1. hexagonal Fe2La [P6_3/mmc, no. 194], neutral Fe-site vacancy, Fe-rich: ML-DFT-r2SCAN unrelaxed formation energy 0.89 eV
2. hexagonal BaAl9ZrO18B [P6_3/m, no. 176], neutral O-site vacancy, O-rich: ML-DFT-r2SCAN unrelaxed formation energy 7.2 eV
3. orthorhombic IrMgO3 [Cmcm, no. 63], neutral O-site vacancy, O-rich: ML-DFT-r2SCAN unrelaxed formation energy 3.84 eV
4. cubic BiKRbCs [F-43m, no. 216], neutral Bi-site vacancy, Bi-rich: ML-r²SCAN+rVV10 unrelaxed formation energy 2.91 eV
5. triclinic Ag2Se2O7 [P-1, no. 2], neutral O-site vacancy, O-rich: ML-DFT-r2SCAN unrelaxed formation energy 1.33 eV
6. orthorhombic NiNbGe [Pnma, no. 62], neutral Ni-site vacancy, Ni-rich: ML-DFT-r2SCAN unrelaxed formation energy 1.34 eV
7. ZrCoBN [P4/nmm], neutral B vacancy, B-rich: ML-DFT-r2SCAN unrelaxed formation energy 2.14 eV
8. monoclinic Mg2CdSe3 [Cc, no. 9], neutral Se-site vacancy, Se-rich: ML-r²SCAN+rVV10 unrelaxed formation energy 4.40 eV
9. Co3C [C2221], neutral C vacancy, C-rich: ML-DFT-r2SCAN unrelaxed formation energy 0.67 eV
10. trigonal Ga3Ca3Ge2SbO14 [P321, no. 150], neutral Sb-site vacancy, Sb-rich: ML-DFT-r2SCAN unrelaxed formation energy 14.5 eV
11. cubic Ga4In3Y11 [Fm-3m, no. 225], neutral Y-site vacancy, Y-rich: ML-DFT-r2SCAN unrelaxed formation energy 2.07 eV
12. monoclinic Sc3Se4 [C2/m, no. 12], neutral Sc-site vacancy, Sc-rich: ML-DFT-r2SCAN unrelaxed formation energy 2.83 eV
13. orthorhombic Sb2CuMnSe5 [Cmc2_1, no. 36], neutral Cu-site vacancy, Cu-rich: ML-DFT-r2SCAN unrelaxed formation energy 0.84 eV
14. cubic Cu2V4N [Fd-3m, no. 227], neutral Cu-site vacancy, Cu-rich: ML-DFT-r2SCAN unrelaxed formation energy 1.78 eV
15. Y3AlC [Pm-3m], neutral C vacancy, C-rich: ML-DFT-r2SCAN unrelaxed formation energy 1.64 eV
16. orthorhombic Y2PdSr [Cmcm, no. 63], neutral Pd-site vacancy, Pd-rich: ML-DFT-r2SCAN unrelaxed formation energy 2.49 eV